Machine-learning estimates, not calculations

crystal  functional  remark  result
Ca(111) on Ti2N(110) (anti-rutile structure)  estimated r2SCAN+rVV10  this method has passed no lab check, and failed one on pairs that react  work of separation (WoS) 1.87 J m⁻²
ThTe(110) on a NbAs(103) substrate  estimated r2SCAN+rVV10  -  work of interfacial separation 1.91 J m⁻²
YRh<sub>2</sub>(111) on a BaAgP(0001) substrate  estimated r2SCAN+rVV10  this method failed a lab check: work of separation  work of interfacial separation 1.49 J m⁻²
YNi<sub>2</sub>(110) on a ZnAl<sub>2</sub>S<sub>4</sub>(110) substrate  estimated r2SCAN+rVV10  this method failed a lab check: work of separation  work of interfacial separation 2.37 J m⁻²
BiOF(001) on an Y<sub>2</sub>Ti<sub>2</sub>O<sub>7</sub>(100) substrate  estimated r2SCAN+rVV10  -  work of interfacial separation 0.69 J m⁻²
P-4m2 HgCdTe2(100) [zincblende (110)] on Pnma SrZrO3(001)  estimated r2SCAN+rVV10  -  work of interfacial separation 0.63 J m⁻²
P-6m2 TaN(10-10) on P-62m NaO(10-10)  estimated r2SCAN+rVV10  this method failed a lab check: work of separation  work of interfacial separation 1.24 J m⁻²
TaB<sub>2</sub>(0001) on a PdSi(101) substrate  estimated r2SCAN+rVV10  -  work of interfacial separation 4.04 J m⁻²